ML estimates for known or invented materials (not calculations):

According to ML-r2SCAN+rVV10 with HSE06 band edges, sulfur-site fluorine in HfS₃ (hafnium trisulfide) [Cmcm, no. 63] (defect formation energy minimized over growth conditions) (remark: further charges may be stable) has a formation energy with Fermi level in mid gap of 1.36 eV.
According to ML-r2SCAN with HSE06 band edges, a selenium vacancy in CoInSe₂ [I4̄2d, no. 122] (defect formation energy minimized over growth conditions) (remark: further charges may be stable) has a formation energy with Fermi level in mid gap of 1.69 eV.
According to ML-r2SCAN with HSE06 band edges, aluminum-site magnesium in Al₂S₅Zn₂ [P2₁, no. 4] (defect formation energy minimized over growth conditions) (remark: further charges may be stable) has a formation energy with Fermi level in mid gap of 0.18 eV.
At the ML-r2SCAN with HSE06 band edges level, a nitrogen antisite on the indium site in In₁₇N₃S₂₁ [P1, no. 1] (defect formation energy minimized over growth conditions) (remark: further charges may be stable) shows a formation energy with Fermi level in mid gap of 3.67 eV.
According to an ML model of the study of a defect (r2SCAN, against HSE06's band edges, with one trapped carrier's self-interaction removed), interstitial H in Lu2Ge2O7 [Fd-3m] (remark: further charges may be stable) has a defect's formation energy in mid-gap, under the growth that favours it of 1.09 eV.
According to an ML model of the study of a defect (r2SCAN, against HSE06's band edges), carbon-site boron in SiC (silicon carbide) [P6₃mc, no. 186] (remark: further charges may be stable) has a defect's formation energy in mid-gap, under the growth that favours it of 1.46 eV.
According to ML-r2SCAN with HSE06 band edges, magnesium-site copper in C₄CaMg₃O₁₂ [R32, no. 155] (defect formation energy minimized over growth conditions) (remark: further charges may be stable) has a formation energy with Fermi level in mid gap of 0.46 eV.
According to ML-r2SCAN with HSE06 band edges, germanium-site iron in AgGe₂S₄Sb [I4̄2m, no. 121] (defect formation energy minimized over growth conditions) (remark: further charges may be stable) has a formation energy with Fermi level in mid gap of 0.70 eV.
According to ML-r2SCAN with HSE06 band edges, interstitial H in Tl3Y3NpS8 [R-3m] (in the growth that favours it most) (remark: further charges may be stable) has a formation energy with Fermi level in mid gap of 1.35 eV.
According to ML-r2SCAN with HSE06 band edges, aluminum-site silicon in Al₂GaN₃ [Cc, no. 9] (defect formation energy minimized over growth conditions) (remark: further charges may be stable) has a formation energy with Fermi level in mid gap of -0.51 eV.
At the ML-r2SCAN with HSE06 band edges level, Zr on O's site in BaHf(PO4)2 [C2/m] (in the growth that favours it most) (remark: further charges may be stable) shows a formation energy with Fermi level in mid gap of 3.60 eV.
According to ML-r2SCAN with HSE06 band edges, cadmium-site indium in CdSSe₄Zn₄ [Imm2, no. 44] (defect formation energy minimized over growth conditions) (remark: further charges may be stable) has a formation energy with Fermi level in mid gap of -0.12 eV.
According to ML-r2SCAN with HSE06 band edges, Si vacancy in ScAlSiO [P63mc] (in the growth that favours it most) (remark: further charges may be stable) has a formation energy with Fermi level in mid gap of 1.69 eV.
According to ML-r2SCAN with HSE06 band edges, a native nitrogen interstitial in Ba₅N₅Ta [R3, no. 146] (defect formation energy minimized over growth conditions) (remark: further charges may be stable) has a formation energy with Fermi level in mid gap of 1.00 eV.
According to an ML model of the study of a defect (r2SCAN, against HSE06's band edges, with one trapped carrier's self-interaction removed), interstitial hydrogen in GaGeNaO₄ [I4̄, no. 82] (remark: further charges may be stable) has a defect's formation energy in mid-gap, under the growth that favours it of 0.21 eV.
At the ML-r2SCAN with HSE06 band edges level, magnesium-site samarium in MgSiO₃ (magnesium metasilicate) [C2/c, no. 15] (defect formation energy minimized over growth conditions) (remark: further charges may be stable) shows a formation energy with Fermi level in mid gap of 0.73 eV.
According to ML-r2SCAN+rVV10 with HSE06 band edges, gallium-site chromium in Ga₄GeSb₂Te [I4̄2m, no. 121] (defect formation energy minimized over growth conditions) (remark: further charges may be stable) has a formation energy with Fermi level in mid gap of 1.64 eV.
According to ML-r2SCAN with HSE06 band edges, strontium-site calcium in CaFe2O4-type strontium scandate (defect formation energy minimized over growth conditions) (remark: further charges may be stable) has a formation energy with Fermi level in mid gap of 0.13 eV.
According to ML-r2SCAN with HSE06 band edges, a native copper interstitial in BiCuS₂ [C2/m, no. 12] (defect formation energy minimized over growth conditions) (remark: further charges may be stable) has a formation energy with Fermi level in mid gap of 0.48 eV.
At the ML model of the study of a defect (r2SCAN, against HSE06's band edges) level, interstitial sodium in Al₄Ga₂O₉ [P3̄c1, no. 165] (remark: further charges may be stable) shows a defect's formation energy in mid-gap, under the growth that favours it of 3.74 eV.
At the ML-r2SCAN with HSE06 band edges level, hafnium-site magnesium in Cr₂GeHfSe₆ [Fdd2, no. 43] (defect formation energy minimized over growth conditions) (remark: further charges may be stable) shows a formation energy with Fermi level in mid gap of 0.49 eV.
At the ML-r2SCAN+rVV10 with HSE06 band edges level, rubidium-site barium in Rb₂PtCl₆ (rubidium hexachloroplatinate(IV)) [Fm3̄m, no. 225] (defect formation energy minimized over growth conditions) (remark: further charges may be stable) shows a formation energy with Fermi level in mid gap of -0.12 eV.
At the ML-r2SCAN with HSE06 band edges level, Al on Zr's site in Bi2ZnZrO6 [R3] (in the growth that favours it most) (remark: further charges may be stable) shows a formation energy with Fermi level in mid gap of -0.02 eV.
According to ML-r2SCAN+rVV10 with HSE06 band edges, cadmium-site lithium in CdTe₂Zn [P3m1, no. 156] (defect formation energy minimized over growth conditions) (remark: further charges may be stable) has a formation energy with Fermi level in mid gap of -0.08 eV.